Q: What does ML-r2SCAN+rVV10 with HSE06 band edges give for tetragonal Pd₄Se(001) on top of tetragonal InGaP₂(001) [zincblende (100)] (remark: this method failed a lab check)?
A: The electron Schottky barrier is 1.03 eV.

Task: estimate the ML-r2SCAN+rVV10 with HSE06 band edges result for hexagonal MoN(101̄0) on top of hexagonal YCuO₂(101̄0) (remark: this method failed a lab check).
Answer: electron Schottky barrier 1.76 eV

Task: estimate the ML-r2SCAN+rVV10 with HSE06 band edges result for hexagonal Ni₃N(112̄1) on top of orthorhombic BaSi₂O₅(100) (remark: this method failed a lab check).
Answer: electron Schottky barrier 2.89 eV

Q: What does ML-r2SCAN+rVV10 with HSE06 band edges give for trigonal Ta₂N(101̄0) on top of orthorhombic Zr₃N₄(100) (remark: this method failed a lab check)?
A: The electron Schottky barrier is 0.18 eV.

Q: What does ML-r2SCAN+rVV10 with HSE06 band edges give for tetragonal Ti₅Se₄(100) on top of monoclinic HgCdO₂(111̄) (remark: this method failed a lab check)?
A: The electron Schottky barrier is -0.01 eV.

Q: What does ML-r2SCAN+rVV10 with HSE06 band edges give for cubic Mo(100) on top of tetragonal Ba₄Sb₂O(001) (remark: this method failed a lab check)?
A: The electron Schottky barrier is -0.08 eV.

Task: estimate the ML-r2SCAN+rVV10 with HSE06 band edges result for tetragonal TaRu(101) on top of tetragonal CuGaSe₂(110) (remark: this method failed a lab check).
Answer: electron Schottky barrier 0.20 eV

Q: What does ML-r2SCAN+rVV10 with HSE06 band edges give for cubic TbHg(110) on top of rhombohedral CaPtF₆(101̄1) (remark: this method failed a lab check; 4f levels left out)?
A: The electron Schottky barrier is 1.04 eV.

Task: estimate the ML-r2SCAN+rVV10 with HSE06 band edges result for hexagonal NbGe₂(101̄0) on top of tetragonal ZnGeAs₂(100) (remark: this method failed a lab check).
Answer: electron Schottky barrier 0.72 eV

Q: What does ML-r2SCAN+rVV10 with HSE06 band edges give for trigonal PtTe₂(0001) on top of monoclinic Ga₂Se₃(010) (remark: this method failed a lab check)?
A: The electron Schottky barrier is 1.23 eV.

Q: What does ML-r2SCAN+rVV10 with HSE06 band edges give for Pm-3m CoGa(111) on P63mc GaN(11-20) (remark: this method failed a lab check)?
A: The electron Schottky barrier is 1.20 eV.

Q: What does ML-r2SCAN+rVV10 with HSE06 band edges give for cubic ZrMo₂(110) on top of cubic LiCl(100), coincidence cell 2 (remark: this method failed a lab check)?
A: The electron Schottky barrier is 2.91 eV.